Surrogate-model predictions

[surrogate r²SCAN+rVV10] cubic ScSe(100)/cubic KMgF3(110) stack (remark: this method failed a lab check: work of separation): W_sep = 0.88 J m⁻²